None of the values below was calculated or measured; each is a machine-learned estimate of what the named method would yield. Some random noise has been added.

The work of adhesion (energy per area to part the interface into relaxed surfaces, leaving the impurity where the energy is lower) for the Cu3Au(111)/rutile-type TiO2(110) boundary decorated with 10.5 H atoms per square nanometre (remark: not checked against measurements), according to ML-estimated r2SCAN, is about 0.3 J/m².
Within the ML-estimated HSE06 approximation, the binding energy (separated minus paired, all defects neutral) for Al at an interstitial site paired with one Al atom in an interstitial position at nearest-neighbour distance in SiGe takes the value 0.6 eV.
For the defect-defect binding energy for a complex of an extra Ni atom between lattice sites and the Te-on-Ge substitution at nearest-neighbour separation in Ge (Fd-3m) (remark: all defects neutral), the ML-estimated HSE06 value is 0.5 eV.
The short answer is that the ML-estimated r2SCAN film-substrate work of separation (including relaxation, with the impurity remaining on the surface where it is more stable) for Cr(110) on HfO2(101) (tetragonal zirconia structure) with 12.5 atoms/nm² of N where the two meet (remark: not checked against measurements) is about 1.2 J/m².
The ML-estimated HSE06 result for the binding energy of the first-neighbour pair formed by a single O interstitial and Ti occupying one Be site in BeO (remark: all defects neutral) is 4.9 eV.
The work of separation (relaxed separated slabs minus the joined interface, per unit area, with the impurity on its preferred side) that ML-estimated r2SCAN assigns to Au(111) deposited over H at a coverage of 1/2 ML on NiGe(011) (MnP structure) (remark: not checked against measurements) is 0.7 J/m².
In ML-estimated r2SCAN, the dopant segregation energy (positive if the dopant prefers the semiconductor interior to every interface site) associated with the P_Si substitutional defect sitting between the Cr (bcc) film and the Si(111) surface (remark: an idealized interface) is -1.0 eV.
Entry for the F-on-As substitution directly beside the Ta_i defect in zinc-blende AlAs: ML-estimated HSE06 pair stabilization energy (energy saved by combining two neutral defects into a neutral complex) = 2.4 eV.
For a system consisting of a film of Sn(100) on W-ended CuAl2-type W2B(001) with a sheet density of 7.0e14 Zr atoms per cm² at the interface (remark: this method has passed no lab check, and failed one on pairs that react), the ML-estimated r2SCAN+rVV10 work of adhesion (energy per area to part the interface into relaxed surfaces, leaving the impurity where the energy is lower) is 2.81 J/m².
Using ML-estimated r2SCAN, we find that the interface segregation energy (referenced to the dopant inside the semiconductor, negative if the best interface site attracts it) for a substitutional As atom in the interfacial region of amorphous Zr0.8Sc0.2O1.9/Ge(001) (remark: an idealized interface; a learned potential made the glass) is about -0.79 eV.
Within ML-estimated r2SCAN, the segregation energy for the amorphous Sc0.9Si0.1O1.55/Ge(001) interface with In substituting for Ge (remark: an idealized interface; a learned potential made the glass) comes to -0.5 eV.
The total association energy (energy released when the vacancy and all dopants come together, all species neutral) obtained with ML-estimated HSE06 for a single SeSb2V defect in Si is about 5.6 eV.
For an overlayer of Pt(111) on rock salt-type VN(001) with 4.3 atoms of O per square nanometre at the buried interface (remark: this method has passed no lab check, and failed one on pairs that react), the work of separation after relaxation expected from ML-estimated r2SCAN+rVV10 is about 0.55 J/m2.
If you need the segregation energy (dopant energy at the best interface site minus that inside the semiconductor) for one Mg atom in place of a host Ge atom in the interfacial region of Hf2Si/Ge(001) (remark: an idealized interface), ML-estimated r2SCAN gives -1.8 eV.
